We used a machine-learned model to estimate what the named method would give for every value below; these are not calculations or measurements. Some random noise has been added.

Here the pair binding energy (neutral pair from neutral constituents, positive means attraction) for a Ge–Si defect pair (Ge_W–Si_Se) in 2H-tungsten diselenide (P6₃/mmc, No. 194) is given by ML-predicted DFT-HSE06 as about 0.5 eV.
ML-predicted DFT-HSE06 binding energy (positive if they attract) (between neutral defects) for a substitutional vanadium atom adjacent to a substitutional gold atom in α-Ge: about 0.93 eV.
In this work, the binding energy for neutral defects (energy released on pairing) for a complex of a vanadium dopant on a Hf site and a Fe interstitial in m-HfO2 at the ML-predicted DFT-HSE06 level is about 2.54 eV.
Based on ML-predicted DFT-r2SCAN, the interfacial segregation energy (energy at the preferred interface site, taking the semiconductor interior as zero) for lithium at an interstitial site at the interface of Si(001) with an overlayer of Ba (remark: an idealized interface) is estimated at 0.00 eV.
If ML-predicted DFT-HSE06 is used for the Na_Ti-Pt_Ti complex in anatase TiO2 (No. 141), the resulting binding energy of the complex (positive = bound) for neutral defects is 0.6 eV.
At the ML-predicted DFT-HSE06 level, the association energy (energy released on pairing) for neutral pair from neutral constituents for a defect pair of a substitutional H dopant and the vanadium interstitial in diamond cubic silicon is about 2.9 eV.
Within ML-predicted DFT-HSE06, the pairing energy (positive = bound) for neutral defects for P on S's site next to interstitial Cl in 2H-WS2 (P63/mmc) comes to 2.1 eV.
System: the Y2Au/Si(110) interface with carbon at an interstitial site (remark: an idealized interface); functional: ML-predicted DFT-r2SCAN; solute segregation energy (energy with the dopant at its preferred interface site less that with it in the semiconductor): -2.5 eV.
The table lists the ML-predicted DFT-HSE06 binding energy of the complex for neutral pair from neutral constituents (positive = bound) for substitutional H on the Si site paired with substitutional Nb on the Ge site in zinc-blende Si0.5Ge0.5 (F-43m, modeled as an ordered alloy) as 2.8 eV.
Here the incremental binding energy (separate cluster and interstitial minus the combined complex, all neutral) for the defect in diamond-cubic Ge made by adding a single vanadium interstitial to a cluster of two Be substituted next to a vacancy is given by ML-predicted DFT-HSE06 as 2.67 eV.
The value we adopt for the ML-predicted DFT-HSE06 interstitial binding energy (relative to the existing neutral cluster and a distant neutral interstitial, positive if bound) of the defect in Si made by adding the Co_i defect to a complex of one vacancy and two Mg on adjoining lattice sites is about 2.5 eV.
Modelling the Be(0001)/Ti-terminated TiB2(0001) interface after the addition of boron at a coverage of 0.21 ML (remark: this method has passed no lab check, and failed one on pairs that react) with ML-predicted r2SCAN+rVV10, one finds that the work of separation (relaxed, with the impurity staying on whichever surface gives the lower energy) is about 4.35 J/m^2.
Applied to a germanium-site vacancy complexed with a calcium substitutional on germanium in rutile GeO2 (P42/mnm), ML-predicted DFT-HSE06 gives the Eb (positive = bound) for neutral pair from neutral constituents as 0.6 eV.
When the Au–Pt complex (Au_i–Pt_i) in anatase (titania) is treated with ML-predicted DFT-HSE06, the E_bind (neutral defects, isolated defects minus complex) is 1.5 eV.
